None of the values below was calculated or measured; each is a machine-learned estimate of what the named method would yield. Some random noise has been added.

In ML-predicted HSE06, the defect-pair binding energy associated with the nearest-neighbour configuration of an extra C atom between lattice sites and Sc at an interstitial site in zinc-blende GaAs (remark: all defects neutral) is about 2.5 eV.
The ML-predicted HSE06 number for the neutral-state binding energy of BN (P63/mmc) containing Mo substituting for B and interstitial Co as nearest neighbours is 2.2 eV.
Our ML-predicted HSE06 estimate of the pair binding energy for zinc-blende GaP with the Ru_Ga substitutional defect sitting right next to substitutional C on the P site (remark: all defects neutral) is 0.1 eV.
Question: For the nearest-neighbour pair of substitutional P on the O site and substitutional As on the O site in α-Al2O3, what is the binding energy (separated minus paired, all defects neutral) in ML-predicted HSE06? Answer: 2.5 eV.
ML-predicted HSE06 puts the binding energy (energy released when two neutral defects form a neutral pair) for Sb occupying one O site directly beside a single Ru atom replacing Al in α-Al2O3 at about 1.8 eV.
The table lists the ML-predicted HSE06 defect-pair binding energy for one Ga atom in place of a host N atom as a nearest neighbour of a single Cu interstitial in Si2N2O (remark: all defects neutral) as 4.42 eV.
For the defect-pair binding energy for one Ru atom in an interstitial position paired with Se at a site normally held by O at nearest-neighbour distance in rutile SnO2 (remark: all defects neutral), the ML-predicted HSE06 value is about 0.6 eV.
